Machine-learning estimates, not calculations

Fm-3m Co2FeAl(111) on Pm-3m SrMg(100)
functional: ML-predicted r²SCAN+rVV10
W_sep: 2.88 J/m²

Ag(111)/Si-ended X1 oxyorthosilicate-type La2SiO5(010)
functional: ML-predicted r²SCAN+rVV10
remark: this method failed a lab check: a work of adhesion's change between two substrates
W_sep: 0.68 J/m²

Hf3Ge2(100) (P4/mbm) grown on Ge(100) (Fd-3m)
functional: ML-predicted r²SCAN+rVV10
remark: this method failed a lab check: work of separation
W_sep: 2.52 J/m²

BeO(11-20) (P63mc) grown on BP(100) (F-43m)
functional: ML-predicted r²SCAN+rVV10
W_sep: 1.47 J/m²

SrAg5(0001) (P6/mmm) grown on GdTaO4(001) (P2/c)
functional: ML-predicted r²SCAN+rVV10
remark: this method failed a lab check: work of separation
W_sep: 1.25 J/m²

NbGa3(112) (I4/mmm) grown on ScB12(100) (Fm-3m)
functional: ML-predicted r²SCAN+rVV10
W_sep: 3.23 J/m²

Pnma ZrGe(001) on I-42d CuInSe2(101)
functional: ML-predicted r²SCAN+rVV10
remark: this method failed a lab check: work of separation
W_sep: 1.18 J/m²

TiSi(110) (Pnma) grown on MnPt(001) (P4/mmm)
functional: ML-predicted r²SCAN+rVV10
W_sep: 3.24 J/m²

Ti2C(100) (Fd-3m) grown on V8N(100) (P42/mnm)
functional: ML-predicted r²SCAN+rVV10
W_sep: 4.31 J/m²

HfSe3(001) (P21/m) grown on AlInN2(100) (Pmc21) [wurtzite (11-20)]
functional: ML-predicted r²SCAN+rVV10
W_sep: 0.49 J/m²

Pb2OClF(010) (Cmme) grown on SrHfO3(101) (Pnma)
functional: ML-predicted r²SCAN+rVV10
W_sep: 0.54 J/m²

BaNb4O6(001) (P4/mmm) grown on KGa3(112) (I-4m2)
functional: ML-predicted r²SCAN+rVV10
remark: this method failed a lab check: work of separation
W_sep: 1.13 J/m²

FeRh(110) (Pm-3m) grown on ScB12(110) (Fm-3m)
functional: ML-predicted r²SCAN+rVV10
W_sep: 4.54 J/m²

Lu(10-11) (P63/mmc) grown on HfSiO4(100) (I41/amd)
functional: ML-predicted r²SCAN+rVV10
remark: this method failed a lab check: work of separation
W_sep: 1.9 J/m²

TiAlN2(110) (P4/mmm) [rock salt (100)] grown on MnAs(10-10) (P63/mmc)
functional: ML-predicted r²SCAN+rVV10
W_sep: 0.89 J/m²

Pt(111)/SiO2(111) (α-cristobalite type)
functional: ML-predicted r²SCAN+rVV10
remark: this method failed a lab check: a work of adhesion's change between two substrates
W_sep: 0.67 J/m²